Neural-network predictions for known or invented materials

[ML-r2SCAN meta-GGA] BaVO2(PO4) (P21/c): ε_inf = 3.50